ML-r2SCAN with HSE06 band edges gives a Fe dopant on a B site in Ni$_{3}$BGaO$_{6}$ (P31c) (in the growth that favours it most) (remark: further charges may be stable) a formation energy with Fermi level in mid gap of 0.68 eV.
ML-r2SCAN+rVV10 with HSE06 band edges gives a N dopant on a Se site in ordered CdTe$_{0.875}$Se$_{0.125}$ (F$\bar{4}$3m) (in the growth that favours it most) (remark: further charges may be stable) a formation energy with Fermi level in mid gap of 2.85 eV.
ML-r2SCAN with HSE06 band edges predicts that Na in an interstitial position in Li$_{2}$C$_{2}$ (dilithium acetylide) (Immm) (in the growth that favours it most) (remark: further charges may be stable) has a formation energy with Fermi level in mid gap of 0.66 eV.
ML-r2SCAN with HSE06 band edges gives a K antisite on the Mg site in K$_{2}$MgSi$_{5}$O$_{12}$ (P2/c) (in the growth that favours it most) (remark: further charges may be stable) a formation energy with Fermi level in mid gap of 1.77 eV.
ML-r2SCAN with HSE06 band edges predicts that Cd on Zn's site in Cd2ZnO3 (Imm2) (in the growth that favours it most) (remark: further charges may be stable) has a formation energy with Fermi level in mid gap of 0.28 eV.
ML-r2SCAN+rVV10 with HSE06 band edges predicts that a F dopant on a Te site in Mg$_{2}$CdZn$_{2}$Te$_{5}$ (I$\bar{4}$m2) (in the growth that favours it most) (remark: further charges may be stable) has a formation energy with Fermi level in mid gap of 1.79 eV.
ML-r2SCAN+rVV10 with HSE06 band edges predicts that a Cs antisite on the Ca site in CsCaBr$_{3}$ (cesium calcium tribromide) (P6$_{3}$/mmc) (in the growth that favours it most) (remark: further charges may be stable) has a formation energy with Fermi level in mid gap of 0.93 eV.
ML-r2SCAN+rVV10 with HSE06 band edges predicts that a Cl dopant on a S site in Ge$_{2}$P$_{2}$S$_{6}$ (Pc) (in the growth that favours it most) (remark: further charges may be stable) has a formation energy with Fermi level in mid gap of 1.12 eV.
an ML model of the study of a defect (r2SCAN, against HSE06's band edges) predicts that O vacancy in Mg2SnO4 (I-42d) (remark: further charges may be stable) has a defect's formation energy in mid-gap, under the growth that favours it of 1.18 eV.
ML-r2SCAN with HSE06 band edges predicts that As on Se's site in BiRhSe (P213) (in the growth that favours it most) (remark: further charges may be stable) has a formation energy with Fermi level in mid gap of 0.64 eV.
ML-r2SCAN with HSE06 band edges predicts that interstitial Au in GaAlP2 (P-4m2) (in the growth that favours it most) (remark: further charges may be stable) has a formation energy with Fermi level in mid gap of 2.27 eV.
an ML model of the study of a defect (r2SCAN, against HSE06's band edges) gives H in an interstitial position in InAlO$_{3}$ (Pnma) (remark: further charges may be stable) a defect's formation energy in mid-gap, under the growth that favours it of 0.63 eV.